Output of a DFT surrogate for real and hypothetical materials (not simulated directly).

The (110) surface of AuLa [Pm-3m] was studied in ML-r2SCAN meta-GGA, where its r²SCAN adsorption energy of S equals -3.0 eV.

The (0001) surface of CsHfN9Y3Zr4 [P3m1] was studied in ML-r2SCAN meta-GGA, where its r²SCAN adsorption energy of H equals -0.1 eV.